orthorhombic C7H14INaO6 (space group C222_1) by ML-r2SCAN+rVV10 → splitting of the top two valence bands 0.000 eV